These calculated values have been blurred a little, so none is exact.

We report the approximate HSE06 association energy (neutral pair from neutral constituents, energy cost of separating the pair) for Mg on Zr's site next to Ti on Zr's site in monoclinic ZrO2 (P21/c) as 0.3 eV.
What does approximate HSE06 give for the interface segregation energy with respect to a bulk-like site in GaAs of the Ge-for-Al or Ge-for-Ga substitution at the heterointerface of AlAs on (001)-oriented GaAs (sheet concentration of 1.56×10¹⁴ atoms/cm²)? 0.0 eV.
We report the approximate r2SCAN ε(0/2+) − Ev for the barium–sulfur complex (Ba_Hf–S_O) in baddeleyite-type HfO2 as 1.6 eV.
Approximate r²SCAN+rVV10 with HSE06 band edges puts the VBO (film relative to the substrate) for Fm-3m K2Te(110) on P-4m2 Si3Ge(112) [diamond structure (110)] at -2.12 eV.
For a system consisting of Cr in W at 500 K, the approximate r2SCAN segregation energy at the most favourable site is -0.3 eV.
Approximate HSE06 puts the Ec − ε(2−/−) for the hafnium–hydrogen complex (Hf_Al–H_i) in theta-Al2O3 at about 0.39 eV.
For a system consisting of gallium-vacancy-assisted migration of gallium-site germanium in zinc-blende GaAs (F-43m, 2- charge state), the approximate HSE06 3D migration barrier is about 2.4 eV.
Density functional theory with approximate HSE06 + spin-orbit coupling puts the shift in the Schottky barrier for electrons for interstitial B in the amorphous film of an a-Hf0.50Si0.50/Si contact (site 2, 3 Hf and 5 Si neighbors, sample 3) at 0.07 eV.
Our approximate HSE06 estimate of the solute segregation energy ΔE_seg referenced to a bulk-like site in Ge for Mg substituting for Ge at the interface between GaAs and the Ge(110) substrate (sheet concentration of 1.46×10¹⁴ atoms/cm²) is -0.44 eV.
Our approximate r2SCAN estimate of the vacancy formation energy (VFE) for ruthenium-vacancy-assisted migration of ruthenium-site copper in hcp Ru (P6_3/mmc) is about 2.85 eV.
In approximate HSE06 + spin-orbit coupling, the CBO (second layer relative to the first layer) associated with the junction between In0.6875Al0.125Ga0.1875P and In0.625Ga0.375As on InP(001) is about -0.48 eV.
